Estimates for ideal, clean interfaces

scandium(0001)/Sn-terminated orthorhombic perovskite-structured strontium stannate (010)
functional: ML-estimated r2SCAN+rVV10
remark: this method failed a lab check: a work of adhesion's change between two substrates
ideal work of separation: 5.75 J/m2

I4/mcm Co2B(101) on I4/mcm Hf2Si(101)
functional: ML-estimated r2SCAN+rVV10
ideal work of separation: 4.29 J/m2

niobium gallium carbide (0001) (P6$_3$/mmc)/copper gallium diselenide (101) (I$\bar{4}$2d) junction
functional: ML-estimated r2SCAN+rVV10
remark: this method failed a lab check: work of separation
ideal work of separation: 2.87 J/m2

zirconium disilicide (001) (Cmcm)/cadmium oxide (100) (Fm$\bar{3}$m) junction
functional: ML-estimated r2SCAN+rVV10
remark: this method failed a lab check: work of separation
ideal work of separation: 1.76 J/m2